Task: estimate the ML-r2SCAN+rVV10 result for La9Ga3Ge3Se14S7 (space group R-3m) (remark: without LO-TO splitting).
Answer: maximum zone-center phonon frequency (no LO-TO splitting) 331 cm^-1

Task: estimate the ML-r2SCAN+rVV10 result for tetragonal BaTiO3(100) covered by cubic AlAs(110) (remark: this method failed a lab check).
Answer: ideal work of separation 1.05 J/m2

Q: What does ML-r2SCAN meta-GGA give for the (001) surface of SrSF (space group C2/m) (from the bulk band edges)?
A: The E_vac − E_VBM is 5.45 eV.

Task: estimate the ML-r2SCAN+rVV10 result for amorphous Zr49B28Si23 oxide (remark: a learned potential made the glass).
Answer: ΔE_f -3.17 eV atom⁻¹

Q: What does ML-r2SCAN meta-GGA give for Cs2Pd(SeO4)2 (space group No. 2)?
A: The effective mass of holes is 17.5 m0.

Task: estimate the ML-r2SCAN meta-GGA result for Pd2GeSb (space group P21/m).
Answer: B_0 119 GPa

Task: estimate the ML-r2SCAN meta-GGA result for a neutral Mg vacancy in Mg18V14Sn5Pt3 (space group Cm) (Mg-rich).
Answer: defect formation energy 0.72 eV

Q: What does ML-r2SCAN meta-GGA give for NaAl7Hg2Te4Se9 (space group No. 9)?
A: The r2SCAN high-frequency relative permittivity is 6.22.

Task: estimate the ML-r2SCAN+rVV10 with HSE06 band edges result for a tetragonal BaCu2O2(100)/rhombohedral Cr2O3(0001) stack.
Answer: barrier height for holes going from BaCu2O2 to Cr2O3 1.14 eV

Q: What does ML-r2SCAN meta-GGA give for C23H14Br2O (space group P-1) (remark: without LO-TO splitting)?
A: The maximum zone-center phonon frequency (no LO-TO splitting) is 3158 cm^-1.

Task: estimate the ML-r2SCAN+rVV10 with HSE06 band edges result for hexagonal Re(0001) on top of cubic GaN(100) (remark: this method failed a lab check).
Answer: Schottky barrier to the conduction band 1.03 eV

Q: What does an ML model of the study of a defect (r2SCAN, against HSE06's band edges) give for F substituting for O (F_O) in Sr6Ir5O15 (space group No. 155) (remark: further charges may be stable)?
A: The mid-gap defect formation energy in the most favourable chemical-potential limit is 1.47 eV.

Q: What does ML-HSE06 + SOC give for the In0.375Al0.125Ga0.5P/Al0.9375Ga0.0625As0.875Sb0.125 heterojunction grown on InP(001) (remark: this method failed a lab check)?
A: The barrier height for holes going from In0.375Al0.125Ga0.5P to Al0.9375Ga0.0625As0.875Sb0.125 is -0.05 eV.

Q: What does an ML model of a dielectric-dependent hybrid + SOC give for the Ba0.5Pb0.5ZrO3/PbSnO3 heterojunction grown on K0.5Na0.5Ta0.5Nb0.5O3(001) (remark: this method failed a lab check)?
A: The barrier height for holes going from Ba0.5Pb0.5ZrO3 to PbSnO3 is 0.25 eV.

Q: What does ML-r2SCAN+rVV10 give for P42/nmc Nb4O5(100) on Pbcn BiVO4(010) (remark: this method failed a lab check)?
A: The ideal work of separation is 2.47 J/m2.

Q: What does ML-r2SCAN+rVV10 give for K3NaBi4F16 (space group No. 123)?
A: The B_0 is 60 GPa.

Task: estimate the ML-r2SCAN with HSE06 band edges result for a H interstitial defect (H_i) in CuInSeS (space group No. 9) (defect formation energy minimized over growth conditions) (remark: further charges may be stable).
Answer: defect formation enthalpy with the Fermi energy at midgap 1.37 eV

Task: estimate the ML-r2SCAN+rVV10 result for Fd-3m ScNi2(111) on P4mm BaTiO3(110) (remark: this method failed a lab check).
Answer: ideal work of separation 2.39 J/m2

Task: estimate the ML-r2SCAN meta-GGA result for Zn2Ni3O8 (space group No. 26).
Answer: B_0 166 GPa

Task: estimate the ML-r2SCAN meta-GGA result for MnSi deposited on c-BN(001).
Answer: interface energy per unit area 4.60 J/m2

Q: What does ML-RPBE give for the (111) face of Ba3La4Y3Ga8 (space group No. 14)?
A: The RPBE adsorption energy of N is -1.73 eV.

Task: estimate the ML-r2SCAN+rVV10 with HSE06 band edges result for V(110) deposited on Sr-terminated SrHfO3(101).
Answer: Schottky barrier to the conduction band 1.32 eV

Q: What does ML-r2SCAN+rVV10 give for LaLu4Co5 (space group R-3m)?
A: The formation energy per atom is -0.14 eV atom⁻¹.

Task: estimate the ML-r2SCAN meta-GGA result for a-Mg13.7Si11.7Sc8.9B6.1O59.6 (remark: a learned potential made the glass).
Answer: static dielectric constant 8.9